Estimated by a model fitted to DFT

[ML-predicted HSE06] 4H-SiC (P63mc), Te_Si substitutional defect in the first coordination shell of a vacancy left by a missing C atom (remark: shallow levels aren't counted): ε(+2/+1) − E_V = 1.24 eV
[estimated HSE06] monoclinic HfO2, complex of an extra Ni atom between lattice sites and substitutional La on the Hf site at nearest-neighbour separation: binding energy (positive if they attract) (La_Hf(-1) + Ni_i(-1) → La_Hf–Ni_i(-2)) = 0.21 eV